Approximate values: calculated results with some random noise added.

According to approximate r2SCAN, the dopant energy at the interface relative to that in bulk GaN for the P-on-N substitutional defect at the interface of In0.25Ga0.75N on (0001)-oriented GaN (2.85×10¹⁴/cm²) equals about -0.36 eV.
As for Bi substituting for Ge at the interface between GaAs and the Ge(001) substrate (0.78×10¹⁴/cm²), the interfacial segregation energy (Ge bulk reference) with approximate r2SCAN comes out at about 0.00 eV.
Modelling interfacial Cd occupying Al or Ga lattice sites in the AlAs/GaAs(001) heterostructure (1.56×10¹⁴/cm²) with approximate r2SCAN, one finds that the dopant energy at the interface relative to that in bulk GaAs is -0.03 eV.
Within the approximate r2SCAN approximation, the dopant energy at the interface relative to that in bulk Si0.75Ge0.25 for the Si0.75Ge0.25/Si(110) heterojunction with Bi on an interfacial Ge or Si site (1.19×10¹⁴/cm²) (remark: the alloy is an ordered stand-in) takes the value -0.05 eV.
Approximate r2SCAN | the Si0.75Ge0.25/Si(110) heterojunction with Tl on an interfacial Ge or Si site (0.6×10¹⁴/cm²) (remark: the alloy is an ordered stand-in) | dopant energy at the interface relative to that in bulk Si0.75Ge0.25 | 0.05 eV
With the approximate r2SCAN functional, the dopant energy at the interface relative to that in bulk InP for Mg in place of Al or In at the interface of In0.5Al0.5As on InP(001) (1.43×10¹⁴ per cm²) works out to -0.01 eV.
Result for Cu_i at the AlAs/GaAs(001) heterointerface (1.56×10¹⁴/cm²), approximate HSE06 level, dopant energy at the interface relative to that in bulk AlAs: 0.0 eV.
At the approximate r2SCAN level, the interfacial segregation energy (Si bulk reference) for Be in place of Ge or Si at the interface of Si0.5Ge0.5 on Si(001) (1.69×10¹⁴ per cm²) (remark: the alloy is an ordered stand-in) is -0.56 eV.
The interfacial segregation energy (Si bulk reference) that approximate r2SCAN assigns to magnesium occupying germanium or silicon sites at the interface of silicon grown on (001)-oriented Si0.75Ge0.25 (0.83×10¹⁴/cm²) (remark: the alloy is an ordered stand-in) is -0.24 eV.
We report the approximate r2SCAN dopant energy at the interface relative to that in bulk InP for F_i at the In0.5Ga0.5As/InP(001) heterointerface (0.72×10¹⁴/cm²) as about -0.15 eV.
System: the Si0.75Ge0.25/Si(110) heterojunction with Al on an interfacial Ge or Si site (1.19×10¹⁴/cm²) (remark: the alloy is an ordered stand-in); functional: approximate r2SCAN; dopant energy at the interface relative to that in bulk Si0.75Ge0.25: about 0.01 eV.
If you need the interfacial segregation energy (Si bulk reference) for substitutional Tl on Ge or Si sites at the Ge/Si(111) interface (1.95×10¹⁴/cm²), approximate HSE06 gives -0.4 eV.
For B substituting for Ge at the interface between GaAs and the Ge(110) substrate (1.46×10¹⁴/cm²), the approximate r2SCAN interfacial segregation energy (Ge bulk reference) is 0.1 eV.
